These calculated values have been blurred a little, so none is exact

Q: What does approximate HSE06 give for La on Al's site next to La on Al's site in α-Al2O3 (space group R-3c)?
A: The binding energy (positive if they attract) (La_Al(0) + La_Al(0) + e⁻ → La_Al–La_Al(-1)) is 0.24 eV.

Q: What does approximate HSE06 give for Mg at a site normally held by Hf paired with the Si-on-Hf substitution at nearest-neighbour distance in HfZrO4 (space group Pc) (an ordered alloy) (remark: some electrons of Mg_Hf–Si_Hf(-4) may be the host's own; Mg_Hf–Si_Hf(-4) may not be converged; some electrons of Si_Hf(-2) may be the host's own)?
A: The pair binding energy (Mg_Hf(-2) + Si_Hf(-2) → Mg_Hf–Si_Hf(-4)) is -0.08 eV.

Q: What does approximate HSE06 give for a complex of substitutional gallium on the silicon sublattice and indium replacing a silicon atom in c-Si?
A: The charge-neutral pair binding energy is 1.31 eV.

Q: What does approximate HSE06 give for the 1NN complex of a single Al atom replacing Hf with one Al atom in place of a host Hf atom in monoclinic HfO2 (remark: the host may rearrange around Al_Hf–Al_Hf(+2); a lower state of Al_Hf–Al_Hf(+2) may be missing; the host may rearrange around Al_Hf(+1))?
A: The reaction energy gain for Al_Hf(+1) + Al_Hf(+1) → Al_Hf–Al_Hf(+2) is 2.19 eV.

Task: estimate the approximate HSE06 result for the first-neighbour pair formed by the Sr-on-La substitution and substitutional N on the O site in rhombohedral LaAlO3.
Answer: binding energy (positive if they attract) (N_O(+4) + Sr_La(-1) → N_O–Sr_La(+3)) 0.44 eV

Task: estimate the approximate HSE06 result for N in place of one B atom beside N replacing a B atom in h-BN.
Answer: energy lowering upon pairing, N_B(+1) + N_B(+1) → N_B–N_B(+2) -0.86 eV

Task: estimate the approximate HSE06 result for Al on Si's site next to Ge on Si's site in 4H-SiC (space group P63mc).
Answer: binding energy evaluated at mid-gap 0.27 eV

Q: What does approximate HSE06 give for substitutional P on the Si sublattice beside N on the O site in α-quartz SiO2?
A: The binding energy in the neutral charge state is 5.06 eV.

Q: What does approximate HSE06 give for the 1NN complex of the B-on-Ga substitution with a vacant N site in wurtzite GaN?
A: The binding energy of the pair in charge state +1 is 0.7 eV.

Q: What does approximate HSE06 give for aluminum substituting for titanium next to a nitrogen atom occupying an oxygen site in anatase TiO2 (space group I41/amd)?
A: The pair binding energy (Al_Ti(-1) + N_O(+2) → Al_Ti–N_O(+1)) is 0.61 eV.

Q: What does approximate HSE06 give for a complex of phosphorus substituting for sulfur and a V_S vacancy in bulk 2H-MoS2?
A: The binding energy with pair and constituents neutral is 0.01 eV.

Q: What does approximate HSE06 give for the 1NN complex of a single F atom replacing O with the F_O substitutional defect in rutile GeO2?
A: The binding energy (positive if they attract) (F_O(+1) + F_O(+1) → F_O–F_O(+2)) is -0.19 eV.

Task: estimate the approximate HSE06 result for O in place of one S atom beside C at a S site in bulk 2H-WS2.
Answer: binding energy of the complex formed via C_S(-2) + O_S(0) → C_S–O_S(-2) -0.36 eV

Task: estimate the approximate HSE06 result for the N_O-V_O pair in InGaZnO4 (space group P2/m) (an ordered alloy).
Answer: energy lowering upon pairing, N_O(-1) + v_O(0) → N_O–v_O(-1) 0.35 eV

Q: What does approximate HSE06 give for a vacancy of Sr next to interstitial H in tetragonal SrTiO3 (space group I4/mcm) (remark: sensitive to the host's soft mode; the perfect host can distort, which the reference lacks)?
A: The charge-conserving binding energy for v_Sr(-2) + H_i(+1) → v_Sr–H_i(-1) is 1.05 eV.

Q: What does approximate HSE06 give for a Si_Sb substitution paired with the Sb vacancy in zinc-blende GaSb (remark: Si_Sb–v_Sb(-2) can rearrange into a lower defect; the host may rearrange around Si_Sb–v_Sb(-2); Si_Sb–v_Sb can rearrange into a lower defect; v_Sb(-1) can rearrange into a lower defect; v_Sb can rearrange into a lower defect)?
A: The binding energy for Si_Sb(-1) + v_Sb(-1) → Si_Sb–v_Sb(-2) is 0.29 eV.

Q: What does approximate HSE06 give for a Ta_W substitution paired with a missing W atom in 2H-WSe2?
A: The binding energy of the complex formed via Ta_W(-1) + v_W(0) + h⁺ → Ta_W–v_W(0) is 0.6 eV.

Q: What does approximate HSE06 give for a complex of Ge at a site normally held by Y and a single O vacancy at nearest-neighbour separation in cubic Y2O3 (space group Ia-3)?
A: The binding energy at E_F = mid-gap is 0.67 eV.

Task: estimate the approximate HSE06 result for the In_Sn-H_i complex in rutile SnO2.
Answer: charge-neutral pair binding energy 2.93 eV

Q: What does approximate HSE06 give for a complex of substitutional calcium on the zirconium sublattice and a germanium atom occupying a zirconium site in monoclinic ZrO2 (space group P21/c) (remark: the host may rearrange around Ca_Zr–Ge_Zr(0); the host may rearrange around Ca_Zr(0))?
A: The binding energy (positive if they attract) (between neutral defects) is 0.49 eV.

Q: What does approximate HSE06 give for N on O's site next to Ti on Hf's site in HfSiO4 (space group I41/amd)?
A: The fixed-charge binding energy for N_O(+1) + Ti_Hf(0) → N_O–Ti_Hf(+1) is 0.63 eV.

Q: What does approximate HSE06 give for the F_i defect paired with a single Hf atom replacing In at nearest-neighbour distance in bixbyite In2O3 (space group Ia-3) (remark: Hf_In–F_i can rearrange into a lower defect; F_i can rearrange into a lower defect)?
A: The binding energy (positive if they attract) (Fermi level at mid-gap) is 0.83 eV.

Q: What does approximate HSE06 give for a nearest-neighbor pair of substitutional oxygen on the fluorine sublattice and oxygen substituting for fluorine in fluorite CaF2?
A: The binding energy of the pair in charge state -2 is -0.79 eV.

Q: What does approximate HSE06 give for the Ge_La-N_O pair in hexagonal La2O3 (space group P-3m1) (remark: the host may rearrange around N_O(+1))?
A: The binding energy (positive if they attract) (Ge_La(+1) + N_O(+1) → Ge_La–N_O(+2)) is 0.89 eV.